Estimated by a model fitted to DFT

crystal & space group & case & theory & remark & result \\
\hline
HfO2 & Pca21 & Co_i defect in the first coordination shell of an extra O atom between lattice sites & ML-estimated HSE06 & - & binding energy, neutral complex from neutral partners 3.64 eV \\
bixbyite In2O3 & - & molybdenum replacing an indium atom next to a silicon atom occupying an indium site & estimated HSE06 & - & reaction energy gain for Mo_In(+3) + Si_In(+1) → Mo_In–Si_In(+4) -0.2 eV \\
ZrSiO4 & I41/amd & complex of the Ag-on-Zr substitution and the B-on-Si substitution at nearest-neighbour separation & ML-predicted HSE06 & shallow levels aren't counted & -1/-2 charge-state transition energy above the VBM 1.56 eV \\
α-Al2O3 & - & Be on Al's site next to In on Al's site & ML-estimated HSE06 & - & fixed-charge binding energy for Be_Al(+1) + In_Al(0) → Be_Al–In_Al(+1) 0.29 eV \\
SiC & - & Re atom at an interstitial site with charge 0, 3C & estimated r2SCAN & - & kinetic barrier to long-range diffusion 1.92 eV \\
hafnon, HfSiO4 & - & vacant Si site as a nearest neighbour of La substituting for Hf & ML-estimated HSE06 & shallow levels aren't counted & (0/-1) level measured from the valence band maximum 1.2 eV \\
zinc-blende CdTe & - & first-neighbour pair formed by the F interstitial and the Na-on-Cd substitution & surrogate HSE06 & - & reaction energy gain for Na_Cd(-1) + F_i(-1) → Na_Cd–F_i(-2) -0.08 eV \\
monoclinic ZrO2 & P21/c & F_i-Fe_i complex & ML-predicted HSE06 & shallow levels aren't counted & position of the 0/-1 level above the VBM 3.91 eV \\
bulk 2H-WS2 & - & Fe occupying one W site in the first coordination shell of the Ga-on-W substitution & ML-predicted HSE06 & - & binding energy (positive if they attract) (Fermi level at mid-gap) 0.03 eV \\
α-quartz SiO2 & - & Br-on-O substitution adjacent to the S-on-O substitution & surrogate HSE06 & - & binding energy (positive if they attract) (Br_O(+1) + S_O(+1) → Br_O–S_O(+2)) -0.34 eV \\
fluorite CaF2 & - & substitutional Si on the Ca site directly beside P occupying one Ca site & ML-predicted HSE06 & - & binding energy (positive if they attract) (P_Ca(-1) + Si_Ca(0) → P_Ca–Si_Ca(-1)) 2.56 eV \\
wurtzite GaN & - & P_Ga-Zr_Ga complex & ML-predicted HSE06 & shallow levels aren't counted & +3/+1 ionization level above the VBM 2.32 eV \\